According to ML-r2SCAN+rVV10, melt-quenched amorphous Y–Zr–Hf–O–N (19.9 at.% Y, 9.4 at.% Zr, 8.2 at.% Hf, 57.5 at.% O and 5 at.% N) (remark: a learned potential made the glass) has a ΔE_f of -3.60 eV per atom.